Calculated results with some random noise added

Crystal	System	Method	Remark	Result
α-Al2O3	La on Al's site next to interstitial H	approximate HSE06	the host may rearrange around La_Al–H_i(+3)	transition level above valence band (+3/+2) 0.52 eV
polar orthorhombic HfO2	complex of Si on the Hf site and an O atom at an interstitial site	approximate HSE06	-	transition level above valence band (+1/0) 0.86 eV